Estimates for ideal, clean interfaces

Formula, Functional, Remark, Work of separation W_sep [J m⁻²]
ScNiSb (110) (F-43m)/NiSi3P4 (100) (I-42m) interface, ML-r²SCAN+rVV10, -, 1.83
I4/mmm Na2HgO2(001) on Fm-3m BaO(100), ML-r²SCAN+rVV10, -, 0.57
NiB (111) (Cmcm)/Cu3TaSe4 (110) (P-43m) interface, ML-r²SCAN+rVV10, this method failed a lab check: work of separation, 0.8
Cu (111)–GaN (10−10) interface, ML-r²SCAN+rVV10, this method failed its lab check, 1.95
R-3c Ni3C(10-14) on Pnma Ca3SiO(100), ML-r²SCAN+rVV10, this method failed a lab check: work of separation, 2.5
La2BiO2 (101) (I4/mmm)/Dy (0001) (P63/mmc) interface, ML-r²SCAN+rVV10, -, 2.02
ZnP2 (001) (P43212)/PtS (101) (P42/mmc) interface, ML-r²SCAN+rVV10, -, 1.31
LiH (100) (Fm-3m)/PtF4 (010) (Fdd2) interface, ML-r²SCAN+rVV10, -, 2.02
Mg2PN3 (100) (Cmc21)/BeSiN2 (100) (Pna21) interface, ML-r²SCAN+rVV10, -, 2.27
Pt(001) on Nb2C(01−11) (anti-CdI2 structure), ML-r²SCAN+rVV10, "this method has passed no lab check, and failed one on pairs that react", 4.9
LiGa (111) (Fd-3m)/NaAlF4 (010) (Cmcm) interface, ML-r²SCAN+rVV10, this method failed a lab check: work of separation, 0.49
Immm Ti3B4(001) on Pm-3m VIr3(110), ML-r²SCAN+rVV10, -, 4.97
WN (10-12) (P-6m2)/Hf2S (0001) (P63/mmc) interface, ML-r²SCAN+rVV10, -, 4.62
TiN (001)–BaF2 (110) interface, ML-r²SCAN+rVV10, this method failed a lab check: a work of adhesion's change between two substrates, 0.58
RbI (110) (Fm-3m)/Ba2ZnSb2 (010) (Ibam) interface, ML-r²SCAN+rVV10, -, 0.38
Th (100) (Fm-3m)/TaIrTe4 (001) (Pmn21) interface, ML-r²SCAN+rVV10, -, 1.45
Cr5B3 (112) (I4/mcm)/IrGe4 (10-10) (P3121) interface, ML-r²SCAN+rVV10, -, 4.08
Pmmn Cu3Al(100) on P-31m CaSb2O6(10-11), ML-r²SCAN+rVV10, this method failed a lab check: work of separation, 1.83
Co2MnGe (100) (Fm-3m)/FePt (101) (P4/mmm) interface, ML-r²SCAN+rVV10, -, 4.37
Cu2GeTe3 (101) (Imm2)/CaMg2N2 (0001) (P-3m1) interface, ML-r²SCAN+rVV10, this method failed a lab check: work of separation, 0.95
W (110) (Pm-3n)/V8N (100) (P42/mnm) interface, ML-r²SCAN+rVV10, -, 5.59
Zr (10-10) (P63/mmc)/TiSi2 (010) (Cmcm) interface, ML-r²SCAN+rVV10, -, 4.46
LaB6 (111) (Pm-3m)/RbO (011) (Immm) interface, ML-r²SCAN+rVV10, this method failed a lab check: work of separation, 0.39
Sr (10-10) (P63/mmc)/PtGe2 (110) (Pnnm) interface, ML-r²SCAN+rVV10, -, 1.93
CaGeN2 (001) (I-42d)/CaWO4 (001) (I41/a) interface, ML-r²SCAN+rVV10, -, 1.93
NbP (101) (I41md)/CaTi2O4 (010) (Cmcm) interface, ML-r²SCAN+rVV10, -, 2.4
HgF2 (110) (Fm-3m)/Si (100) (Fd-3m) interface, ML-r²SCAN+rVV10, -, 4.18
Ca3PN (110) (Pm-3m)/Ag2GeS3 (100) (Cmc21) interface, ML-r²SCAN+rVV10, -, 1.11
Ti2AlC (0001) (P63/mmc)/CoSn2 (110) (I4/mcm) interface, ML-r²SCAN+rVV10, -, 3.53
La (111)–tetragonal zirconia-type HfO2 (101) interface, ML-r²SCAN+rVV10, this method failed a lab check: a work of adhesion's change between two substrates, 1.45
Ti2GaC (0001) (P63/mmc)/PbSb2O6 (11-20) (P-31m) interface, ML-r²SCAN+rVV10, this method failed a lab check: work of separation, 5.06
Ni3Sn4 (20-1) (C2/m)/Nb6C5 (110) (C2/m) interface, ML-r²SCAN+rVV10, -, 2.92